Surrogate-model predictions

[surrogate r2SCAN+rVV10] GaAs(110) (F4̄3m)/AlGaAs₂(112) (P4̄m2) [zincblende (110)] interface: work of separation = 1.8 J/m²
[surrogate r2SCAN+rVV10] MoO₂(100) (P4₂/mnm)/PtSb(101̄0) (P6₃/mmc) interface: work of separation = 0.4 J/m²
[surrogate r2SCAN+rVV10] SrSn₂As₂(0001) (R3̄m)/Mg(0001) (P6₃/mmc) interface: work of separation = 0.6 J/m²
[surrogate r2SCAN+rVV10] LiF(100) (Fm3̄m)/BiVO₄(010) (C2/c) interface: work of separation = 0.3 J/m²
[surrogate r2SCAN+rVV10] Pd(111) deposited on Ti-terminated Ti₃AlC₂(0001) (312 MAX structure) (remark: this method has passed no lab check, and failed one on pairs that react): work of separation = 5.6 J/m²
[surrogate r2SCAN+rVV10] RhSi(100) (P2₁3)/BP(100) (F4̄3m) interface (remark: this method failed a lab check: work of separation): work of separation = 3.3 J/m²
[surrogate r2SCAN+rVV10] YSi(111) (Cmcm)/Pt₅Se₄(001) (P2₁/c) interface: work of separation = 2.1 J/m²
[surrogate r2SCAN+rVV10] YbPd(110) (Pm3̄m)/CoPt(100) (P4/mmm) interface: work of separation = 3 J/m²
[surrogate r2SCAN+rVV10] ScNi₂(111) (Fd3̄m)/BeS(110) (F4̄3m) interface (remark: this method failed a lab check: work of separation): work of separation = 1.4 J/m²
[surrogate r2SCAN+rVV10] Be(0001) (P6₃/mmc)/Te(101̄0) (P3₁21) interface (remark: this method failed a lab check: work of separation): work of separation = 0.6 J/m²
[surrogate r2SCAN+rVV10] TaN(101̄1) (P6̄2m)/YScO₃(100) (Pnma) interface (remark: this method failed a lab check: work of separation): work of separation = 2.2 J/m²
[surrogate r2SCAN+rVV10] FeCo(110) (Pm3̄m)/Pd₁₆S₇(110) (I4̄3m) interface: work of separation = 3 J/m²
[surrogate r2SCAN+rVV10] Pt₃Ge₂(101) (Pnma)/K₂O(111) (Fm3̄m) interface (remark: this method failed a lab check: work of separation): work of separation = 1 J/m²
[surrogate r2SCAN+rVV10] PtSe₂(0001) (P3̄m1)/MoC(101̄1) (P6̄m2) interface: work of separation = 1.5 J/m²
[surrogate r2SCAN+rVV10] Cu(110) (Fm3̄m)/InGaSb₂(001) (P4̄m2) [zincblende (100)] interface (remark: this method failed a lab check: work of separation): work of separation = 1.7 J/m²
[surrogate r2SCAN+rVV10] YRh₂(111) (Fd3̄m)/Pr₂O₂Se(0001) (P3̄m1) interface (remark: this method failed a lab check: work of separation): work of separation = 1.7 J/m²